Machine-learning estimates for materials that may not exist (not simulated directly)

We ran ML-r2SCAN+rVV10 on melt-quenched amorphous Si:H (38 at.% H, ρ = 1.543 g/cm³) (remark: a learned potential made the glass) and found that its formation energy is 0.20 eV atom⁻¹.

We ran ML-HSEsol on Be2GaPN4 in I-42m and found that its static dielectric constant ε_0 is 8.7.

We ran ML-DFT (r2SCAN) on Rh6Ni2Cr9V3Mg4 in P4/nmm and found that its bare plasma frequency ω_pl is 2.30 eV.

We ran ML-DFT (r2SCAN) on the (20-1) facet of In4GeO8 in C2/m and found that its ionisation energy is 7.67 eV.